Approximate values: calculated results with some random noise added.

The approximate r2SCAN+rVV10 with HSE06 band edges prediction for the valence offset (film less substrate) of a Si (100)/NiO (100) heterostructure is about 2.8 eV.
For Pnma AlO2H(100) on Pnma GeSe(100), we find the approximate r2SCAN+rVV10 with HSE06 band edges valence offset (film less substrate) to be -2.97 eV.
In approximate r2SCAN+rVV10 with HSE06 band edges, the valence offset (film less substrate) associated with Fm-3m K2PtCl6(110) on F-43m ZnSe(110) is -2.1 eV.
For a TaBO4 (110)/LaAsTe (001) heterostructure, approximate r2SCAN+rVV10 with HSE06 band edges gives the valence offset (film less substrate) as -4.20 eV.
Using approximate r2SCAN+rVV10 with HSE06 band edges, we find that the valence offset (film less substrate) for a Mg2NF (001)/InGaAs2 (001) [zincblende (100)] heterostructure is about -1.9 eV.
